ML-r2SCAN shifted to the HSE06 gap predicts that ThNCl (P4/nmm) has a birefringence at long wavelengths of 0.091.
ML-r2SCAN shifted to the HSE06 gap predicts that MgF2 (Pbcn) has a birefringence at long wavelengths of 0.0056.
ML-r2SCAN+U shifted to the HSE06 gap predicts that RaMnZnO6 (P312) has a birefringence at long wavelengths of 0.44.
ML-r2SCAN+rVV10 shifted to the HSE06 gap predicts that CsSm2CuTeS3 (P-1) has a birefringence at long wavelengths of 0.168.
ML-r2SCAN shifted to the HSE06 gap gives K2F3 (Cmc21) a birefringence at long wavelengths of 0.28.
ML-r2SCAN+rVV10 shifted to the HSE06 gap predicts that NpCl4F (I4/m) has a birefringence at long wavelengths of 0.264.
ML-r2SCAN shifted to the HSE06 gap gives Na2Cd3P2O9 (P-4) a birefringence at long wavelengths of 0.0146.
ML-r2SCAN+U shifted to the HSE06 gap predicts that Ni3NF5 (Cm) has a birefringence at long wavelengths of 0.162.